crystal & functional & remark & gate threshold voltage shift [V] \\
\hline
stack with a mixed oxide of bismuth (75%) and strontium (25%) between amorphous SiO$_{2}$ and amorphous HfO$_{2}$ & ML-r2SCAN & a learned potential made the glass; this method failed a lab check; the HfO2 is largely crystalline & -0.902 \\
stack with a mixed oxide of silver (75%) and polonium (25%) between amorphous SiO$_{2}$ and amorphous HfO$_{2}$ & ML-r2SCAN & a learned potential made the glass; this method failed a lab check; the HfO2 is largely crystalline & -0.921 \\
stack with a mixed oxide of gallium (75%) and cesium (25%) between amorphous SiO$_{2}$ and amorphous HfO$_{2}$ & ML-r2SCAN & a learned potential made the glass; this method failed a lab check; the HfO2 is largely crystalline & -0.537 \\
amorphous SiO2/HfO2 with an oxide layer of 50% Ba and 50% Sm, at 3.6×10¹⁴ cations/cm² & ML-r2SCAN & a learned potential made the glass; this method failed a lab check; the HfO2 is largely crystalline & -1.003 \\